Task: estimate the ML-r²SCAN+U result for hexagonal chromium indium aluminum oxide Cr₆In₇AlO₂₁ (P6₃/m).
Answer: G 90 GPa

Q: What does ML-r²SCAN+rVV10 give for melt-quenched amorphous B-Fe-Ga (22 at.% Fe and 20 at.% Ga, balance B, 2.115 g/cm3) (remark: a learned potential made the glass)?
A: The E_form is 0.2 eV atom⁻¹.

Q: What does ML-r²SCAN+rVV10 give for cubic Ba₃BeP₄O₁₀ (P4̄3m)?
A: The electron band mass is 2.2 m0.

Task: estimate the ML-r2SCAN result for tetragonal barium nickel rhodium phosphide BaNiRhP₂ (I4̄m2).
Answer: bulk elastic modulus 84 GPa